Estimated by a model fitted to DFT

crystal & symmetry & case & functional & result \\
\hline
wurtzite AlN & P63mc & interstitial H next to interstitial K & ML-HSE06 & binding energy (positive if they attract) (H_i(-1) + K_i(+1) → H_i–K_i(0)) 0.95 eV \\
wurtzite GaN & P63mc & interstitial Cr next to interstitial Li & estimated HSE06 & binding energy (positive if they attract) (Fermi level at the conduction band's bottom) 0.43 eV \\
wurtzite BeO & - & Ga-for-O substitution adjacent to a Si-for-Be substitution & ML-estimated HSE06 & binding energy (positive if they attract) (Ga_O(+1) + Si_Be(+2) → Ga_O–Si_Be(+3)) -0.39 eV \\
monoclinic HfO₂ & - & Nb-for-Hf substitution adjacent to a W-for-Hf substitution & estimated HSE06 & binding energy (positive if they attract) (Nb_Hf(-1) + W_Hf(0) → Nb_Hf–W_Hf(-1)) 0.08 eV \\
Si-I & - & substitutional Ag adjacent to a Ni interstitial defect & surrogate HSE06 & binding energy (positive if they attract) (Ag_Si(-1) + Ni_i(0) → Ag_Si–Ni_i(-1)) 0.9 eV \\
α-quartz GeO2 & P3121 & P on O's site next to Y on Ge's site & ML-estimated HSE06 & binding energy (positive if they attract) (P_O(-1) + Y_Ge(-1) → P_O–Y_Ge(-2)) -0.54 eV \\
zincblende GaSb & #216 & Mg-for-Ga substitution adjacent to a Na-for-Ga substitution & estimated HSE06 & binding energy (positive if they attract) (Mg_Ga(-1) + Na_Ga(-2) → Mg_Ga–Na_Ga(-3)) -0.46 eV \\
β-Ga2O3 & C2/m & Ti on Ga's site next to interstitial Cu & ML-HSE06 & binding energy (positive if they attract) (Ti_Ga(0) + Cu_i(-1) → Ti_Ga–Cu_i(-1)) 0.26 eV \\
4H-SiC & #186 & F-for-Si substitution adjacent to a vanadium-for-C substitution & surrogate HSE06 & binding energy (positive if they attract) (Fermi level at mid-gap) 2.72 eV \\
bixbyite In₂O₃ & #206 & Ca-for-In substitution adjacent to a Na-for-In substitution & surrogate HSE06 & binding energy (positive if they attract) (between neutral defects) 1.28 eV \\
monoclinic ZrO₂ & - & Se-for-O substitution adjacent to a vanadium interstitial defect & ML-predicted HSE06 & binding energy (positive if they attract) (Se_O(0) + vanadium_i(-1) → Se_O–vanadium_i(-1)) 0.53 eV \\
cubic diamond (C) & - & substitutional N adjacent to a F interstitial defect & estimated HSE06 & binding energy (positive if they attract) (N_C(-1) + F_i(-1) → N_C–F_i(-2)) 0.45 eV \\
zircon-type ZrSiO₄ & - & S-for-O substitution adjacent to a F interstitial defect & surrogate HSE06 & binding energy (positive if they attract) (S_O(+2) + F_i(0) → S_O–F_i(+2)) 2.54 eV \\
α-quartz SiO2 & P3221 & Ga on O's site next to Mg on Si's site & ML-HSE06 & binding energy (positive if they attract) (Fermi level at the conduction band's bottom) -1.68 eV \\
InGaZnO₄ & #10 & Ca-for-In substitution adjacent to a Zn antisite on the Ga site, atomically ordered alloy & ML-HSE06 & binding energy (positive if they attract) (Ca_In(-1) + Zn_Ga(-1) → Ca_In–Zn_Ga(-2)) -0.39 eV \\
α-SnO & #129 & In-for-Sn substitution adjacent to a Sc-for-Sn substitution & surrogate HSE06 & binding energy (positive if they attract) (Fermi level at mid-gap) 0.21 eV \\
2H-WSe₂ & - & Ca-for-W substitution adjacent to a K-for-W substitution & ML-predicted HSE06 & binding energy (positive if they attract) (Fermi level at mid-gap) 1.62 eV \\
hafnon (HfSiO₄) & - & Si antisite on the Hf site adjacent to the O self-interstitial & surrogate HSE06 & binding energy (positive if they attract) (Si_Hf(0) + O_i(-2) → Si_Hf–O_i(-2)) 0.83 eV \\
zincblende GaAs & - & As antisite on the Ga site adjacent to a F interstitial defect & ML-predicted HSE06 & binding energy (positive if they attract) (As_Ga(+2) + F_i(-1) → As_Ga–F_i(+1)) 0.87 eV \\
HfZrO₄ & #7 & Mg-for-Hf substitution adjacent to a S-for-O substitution, atomically ordered alloy & ML-HSE06 & binding energy (positive if they attract) (Fermi level at mid-gap) 0.57 eV \\
tetragonal SrTiO₃ & - & Zn-for-Sr substitution adjacent to a N interstitial defect & ML-HSE06 & binding energy (positive if they attract) (between neutral defects) 0.65 eV \\
zinc-blende GaP & F-43m & F on P's site next to Re on Ga's site & ML-HSE06 & binding energy (positive if they attract) (between neutral defects) 1.01 eV \\
diamond-cubic Ge & - & substitutional Cl adjacent to a H interstitial defect & surrogate HSE06 & binding energy (positive if they attract) (Cl_Ge(+1) + H_i(-1) → Cl_Ge–H_i(0)) 1.89 eV \\
h-BN & #194 & Mg-for-B substitution adjacent to a Zr-for-B substitution & ML-estimated HSE06 & binding energy (positive if they attract) (Mg_B(+1) + Zr_B(+1) → Mg_B–Zr_B(+2)) 0.6 eV \\